Q: What does ML-r2SCAN+rVV10 with HSE06 band edges give for CuZn(110) on GeO2(110) (rutile structure)?
A: The electron barrier is 0.63 eV.

Q: What does an ML model of a dielectric-dependent hybrid with spin–orbit coupling give for La0.5Bi0.5InO3/Ba0.5Sr0.5GeO3 on BaSn0.5Ti0.5O3(001) (remark: this method failed a lab check)?
A: The electron barrier from the first layer into the second is -2.98 eV.

Task: estimate the ML-DFT-r2SCAN result for SrScZrPt2 in #119.
Answer: plasma frequency 2.89 eV

Task: estimate the ML-DFT-r2SCAN result for ZrPtSi in #194.
Answer: plasma energy in r2SCAN 4.29 eV

Task: estimate the ML-r2SCAN+rVV10 with HSE06 band edges result for the InSe(0001) [P63/mmc]/cubic Bi2Sn2O7(110) heterojunction.
Answer: valence offset (film less substrate) 1.13 eV

Task: estimate the ML-DFT-r2SCAN result for Ba3Zn8Cu6Pd7Pt8 in #115.
Answer: plasma frequency 3.50 eV

Q: What does ML-DFT-r2SCAN give for Pa5Te4 in I4/m?
A: The predicted band gap is 0.00 eV.

Q: What does ML-r2SCAN+rVV10 give for cubic Mg2Ge(111) covered by tetragonal In(110) (remark: this method failed a lab check)?
A: The work of separation is 0.88 J/m².

Q: What does ML-r2SCAN with hybrid band edges give for a-Zr0.6Tm0.4O1.54N0.17 on a GaN substrate (remark: a learned potential made the glass; this method failed a lab check; 4f levels left out)?
A: The electron barrier is 1.24 eV.

Task: estimate the ML-DFT-r2SCAN result for LuYGa6 in P63/mmc.
Answer: formation energy -0.52 eV/atom

Q: What does ML-r2SCAN+rVV10 give for Sr3Cr2S6 in #167?
A: The hole mass is 1.66 m_e.

Task: estimate the ML-r2SCAN+rVV10 with HSE06 band edges result for the hexagonal MoS2(0001)/hexagonal CdS(0001)B heterojunction, lattice match 2.
Answer: valence offset (film less substrate) 0.10 eV